Estimated by a model fitted to DFT

compound; functional; remark; interfacial work of separation [J m⁻²]
SrMg2N2(10-11)/ScPO4(110); ML-r²SCAN+rVV10; -; 0.64
TiAl3(001)/Mo2C(111); ML-r²SCAN+rVV10; -; 3.87
TmAu(110)/Pr2O2Te(101); ML-r²SCAN+rVV10; this method failed a lab check: work of separation; 1.1
Ni(001) in contact with PbO(001); ML-r²SCAN+rVV10; this method failed a lab check: a work of adhesion's change between two substrates; 1.21